Estimated by a model fitted to DFT

ML-estimated r²SCAN+rVV10 predicts that the cubic YH$_2$(110)/hexagonal BaAg$_5$(11-21) interface has a work of separation of 1.5 J/m².